Surrogate-model predictions

surrogate r2SCAN+rVV10 predicts that CsCl-type TmTl(111) grown on hexagonal vanadium aluminum carbide (0001) has a work of separation of 3.04 J m-2. surrogate r2SCAN+rVV10 gives tetragonal dititanium nitride (110) grown on tetragonal yttrium disilicide (101) a work of separation of 3.8 J m-2. surrogate r2SCAN+rVV10 gives tetragonal MnIr(101) grown on tetragonal Ta3B2(111) a work of separation of 4.64 J m-2. surrogate r2SCAN+rVV10 predicts that α-BiTaO4(110) grown on hexagonal gallium nitride (10-10) has a work of separation of 1.46 J m-2.